At the ML-r²SCAN+U level, B3CoCrO7 (space group No. 9) shows a d(log moment)/d(log volume) of 0.1.
According to ML-r²SCAN+rVV10, CaAl2Te4 (space group Cccm) (at 300 K) has a volumetric heat capacity at constant volume of 1.2 MJ/(m³ K).